Source of all values: a machine-learned model estimating the named method's output, not calculations or measurements. Some random noise has been added.

The ML-estimated HSE06 binding energy for Co at an interstitial site taken up by the O vacancy in wurtzite BeO (remark: all defects neutral) is 3.5 eV.
System: the 1NN complex of the F-on-Si substitution with the Se-on-Si substitution in silicon; functional: ML-estimated HSE06; binding energy (energy released when two neutral defects form a neutral pair): 2.38 eV.
For a monovacancy with one Bi substituted in its first shell in Ge with an interstitial Al atom attached (remark: all defects neutral), the stepwise interstitial binding energy at the ML-estimated HSE06 level of theory is 4.41 eV.
With ML-estimated HSE06, the binding energy (cost of moving the two defects far apart, all species neutral) for an interstitial Mn atom trapped at a vacancy left by a missing Zn atom in ZnSe is 5.0 eV.
With ML-estimated HSE06, the pair binding energy (energy of the isolated neutral defects minus that of the neutral pair) for a pair of adjacent defects in rutile TiO2 comprising a single vanadium interstitial and the Cl interstitial is 2.3 eV.
Evaluating the best-site segregation energy (interface minus semiconductor interior) for an interface between YGe (CrB type) and Ge(001) containing the Ga-on-Ge substitution (remark: an idealized interface) with ML-estimated r2SCAN gives -0.90 eV.
Method: ML-estimated HSE06; property: neutral-pair binding energy (positive when the pair is more stable than its separate neutral parts); structure: the nearest-neighbour pair of P substituting for O and an extra Ti atom between lattice sites in zircon, ZrSiO4; value: 5.2 eV.
The binding energy (separated minus paired, all defects neutral) obtained with ML-estimated HSE06 for a pair of adjacent defects in SiGe (F-43m) comprising one S atom in an interstitial position and Sc at an interstitial site is about 1.6 eV.
